Properties predicted by machine learning for materials that may not exist

NaAlPH [No. 156] by ML-DFT-r2SCAN -> electron effective mass 0.4 m_0
K2BaSiTe4 [P-421c] by ML-r²SCAN+rVV10 -> electron effective mass 0.5 m_0
Pb8H18N8O4S2 [No. 14] by ML-r²SCAN+rVV10 -> electron effective mass 0.5 m_0
La2GeBr2 [P-3m1] by ML-r²SCAN+rVV10 -> electron effective mass 0.4 m_0
ordered Cs0.75Li0.25Sn [No. 63] by ML-DFT-r2SCAN -> electron effective mass 0.5 m_0
CsNaS [No. 129] by ML-r²SCAN+rVV10 -> electron effective mass 0.3 m_0
BeZn12Te2Se11 [R3m] by ML-HSE06 with spin-orbit coupling where it matters, over all directions -> electron effective mass 0.15 m_0
RbK2Cl3 [No. 139] by ML-r²SCAN+rVV10 -> electron effective mass 0.5 m_0